# ML estimates for real and hypothetical materials

With ML-r2SCAN, we obtain for a V_Sn^0 center in C2 Mo4 Sn1 (Cmcm) (Sn-rich growth conditions) a formation energy of 0.68 eV. Calculations on a Vac_N^0 center in La2 Mg1 N1 V1 (P4/mmm) (N-rich growth conditions) with ML-r2SCAN yield a formation energy of 4.15 eV. Calculations on a neutral Se vacancy in YGaO2Se (Cmc21) (Se-rich) with ML-r2SCAN yield a formation energy of 3.37 eV. With ML-r2SCAN, we obtain for a Vac_V^0 center in Al4 O11 V2 (P-1) (V-rich growth conditions) a formation energy of 12.90 eV. Calculations on a V_O^0 center in Er1 O6 Se1 Y1 (P-1) (O-rich growth conditions) with ML-r2SCAN yield a formation energy of 1.45 eV. With ML-r2SCAN+rVV10, we obtain for a V_S^0 center in Mg6 S5 (C2/m) (S-rich growth conditions) a formation energy of 4.42 eV. With ML-r2SCAN, we obtain for a neutral F vacancy in AgPdF6 (P-1) (F-rich) a formation energy of 2.10 eV. With ML-r2SCAN+U, we obtain for a Vac_O^0 center in O4 Ti1 V2 (Fd-3m) (O-rich growth conditions) a formation energy of 6.42 eV.